Estimated by a model fitted to DFT

fcc Au(100) on MAX-phase Zr$_{2}$InN(0001); surrogate r²SCAN+rVV10; work of separation W$_{sep}$ 4.14 J/m2
orthorhombic LaAsTe(001) on hexagonal MoSe$_{2}$(0001); surrogate r²SCAN+rVV10; work of separation W$_{sep}$ 0.36 J/m2
trigonal MgBr$_{2}$(0001) on monoclinic HfSe$_{3}$(10-1); surrogate r²SCAN+rVV10; work of separation W$_{sep}$ 0.23 J/m2
Pd(111) on NaCl(001) (rock salt structure); surrogate r²SCAN+rVV10 (remark: this method failed a lab check: a work of adhesion's change between two substrates); work of separation W$_{sep}$ 0.59 J/m2
Pn-3m Ag2O(100) on P-3m1 MgBr2(0001); surrogate r²SCAN+rVV10; work of separation W$_{sep}$ 0.39 J/m2
P4/mmm TaRu(110) on I41md TaAs(001); surrogate r²SCAN+rVV10; work of separation W$_{sep}$ 5.3 J/m2
AlB2-type ThNi$_{2}$(10-10) on tetragonal Sn(100); surrogate r²SCAN+rVV10; work of separation W$_{sep}$ 2.97 J/m2
Pm-3m RuAl(110) on I-43d Sc4C3(110); surrogate r²SCAN+rVV10 (remark: this method failed a lab check: work of separation); work of separation W$_{sep}$ 2.39 J/m2
Fddd TiGe2(010) on Fm-3m K2O(111); surrogate r²SCAN+rVV10 (remark: this method failed a lab check: work of separation); work of separation W$_{sep}$ 0.48 J/m2
orthorhombic NiSi(001) on zircon-type HfSiO$_{4}$(110); surrogate r²SCAN+rVV10 (remark: this method failed a lab check: work of separation); work of separation W$_{sep}$ 1.02 J/m2
Ni(001)/BaWO$_{4}$(101) (scheelite type); surrogate r²SCAN+rVV10 (remark: this method failed a lab check: a work of adhesion's change between two substrates); work of separation W$_{sep}$ 0.85 J/m2
tetragonal WB(112) on cubic GeTe(100); surrogate r²SCAN+rVV10 (remark: this method failed a lab check: work of separation); work of separation W$_{sep}$ 1.69 J/m2
P63/mmc Ti(0001) on Fm-3m Co2MnGe(100); surrogate r²SCAN+rVV10; work of separation W$_{sep}$ 5.45 J/m2
I4/mcm Pt3Ge(101) on P-1 Mg2V2O7(001); surrogate r²SCAN+rVV10 (remark: this method failed a lab check: work of separation); work of separation W$_{sep}$ 0.93 J/m2
Cu(111) on Ni2Si(101) (Co2Si structure); surrogate r²SCAN+rVV10 (remark: this method has passed no lab check, and failed one on pairs that react); work of separation W$_{sep}$ 3.47 J/m2
cubic ScAuSn(110) on cubic FeSi(100); surrogate r²SCAN+rVV10; work of separation W$_{sep}$ 2.84 J/m2